Estimated by a model fitted to DFT

surrogate r²SCAN+rVV10 run on film of Fm3̄m MgSe (100) on Fd3̄m MgSc₂S₄ (100) finished: work of separation = 0.61 J/m²
surrogate r²SCAN+rVV10 run on film of Pm3̄m PdCu₃ (111) on Cmcm ZrSi₂ (010) finished: work of separation = 3.65 J/m²
surrogate r²SCAN+rVV10 run on film of P4₂/mnm MoO₂ (001) on P4̄2₁c Pd₄S (001) finished: work of separation = 2.23 J/m²
surrogate r²SCAN+rVV10 run on film of Cmcm BaZnOS (110) on F4̄3m CdTe (110) finished: work of separation = 0.86 J/m²
surrogate r²SCAN+rVV10 run on Pm-3m TbZn(100) on Fd-3m YPt2(111) finished: work of separation = 3.63 J/m²
surrogate r²SCAN+rVV10 run on P213 RhSi(111) on Pm-3m TiRu(111) finished: work of separation = 4.55 J/m²
surrogate r²SCAN+rVV10 run on film of I4₁md NbAs (101) on P6₃/mmc Re (101̄1) finished: work of separation = 4.36 J/m²
surrogate r²SCAN+rVV10 run on film of Ir (001) on VSi-terminated A15-type V₃Si (001) (remark: this method has passed no lab check, and failed one on pairs that react) finished: work of separation = 6.14 J/m²
surrogate r²SCAN+rVV10 run on Pm-3m YPd3(100) on P4/mbm Ta3B2(100) finished: work of separation = 4.25 J/m²
surrogate r²SCAN+rVV10 run on Pnma LaGaO3(110) on Fm-3m Li2O(111) finished: work of separation = 0.86 J/m²
surrogate r²SCAN+rVV10 run on film of P6₃/mmc WSe₂ (0001) on R3̄ CrI₃ (0001) finished: work of separation = 0.25 J/m²
surrogate r²SCAN+rVV10 run on film of I4/mmm VNi₃ (101) on Fm3̄m Ac (111) finished: work of separation = 3.48 J/m²
surrogate r²SCAN+rVV10 run on film of Y (0001) on ruthenium diboride-type OsB₂ (110) (remark: this method has passed no lab check, and failed one on pairs that react) finished: work of separation = 4.14 J/m²
surrogate r²SCAN+rVV10 run on Cmcm YGe(001) on Pm-3m PrMg(110) finished: work of separation = 1.6 J/m²
surrogate r²SCAN+rVV10 run on film of Cmcm Hf₃AlN (001) on R3̄m RbDyO₂ (101̄4) (remark: this method failed a lab check: work of separation) finished: work of separation = 1.56 J/m²
surrogate r²SCAN+rVV10 run on film of Ag (111) on wurtzite-type GaN (101̄0) (remark: this method failed its lab check) finished: work of separation = 1.4 J/m²
surrogate r²SCAN+rVV10 run on Fm-3m Rh(111) on I-42d CaGeN2(110) (remark: this method failed a lab check: work of separation) finished: work of separation = 2.22 J/m²
surrogate r²SCAN+rVV10 run on film of P6/mmm FeSn (0001) on R3̄c Al₂O₃ (0001) (remark: this method failed a lab check: work of separation) finished: work of separation = 1.67 J/m²
surrogate r²SCAN+rVV10 run on film of Fm3̄m LuS (100) on I4̄2d CuAlSe₂ (110) (remark: this method failed a lab check: work of separation) finished: work of separation = 0.95 J/m²
surrogate r²SCAN+rVV10 run on Pm-3m NiAl(111) on Fm-3m Rh(111) finished: work of separation = 4.36 J/m²
surrogate r²SCAN+rVV10 run on film of P4/nmm Ba₂OTe (001) on I4̄2m Zr₃GeO₈ (001) finished: work of separation = 0.65 J/m²
surrogate r²SCAN+rVV10 run on film of C2/m In₂Ge₂O₇ (010) on I4̄2d CuAlS₂ (101) finished: work of separation = 1.19 J/m²
surrogate r²SCAN+rVV10 run on film of I4/mmm NbGa₃ (101) on P3₁21 GeO₂ (101̄1) (remark: this method failed a lab check: work of separation) finished: work of separation = 2.12 J/m²
surrogate r²SCAN+rVV10 run on Cm InGa3N4(010) [wurtzite (11-20)] on P63mc ZnO(11-20) finished: work of separation = 3.35 J/m²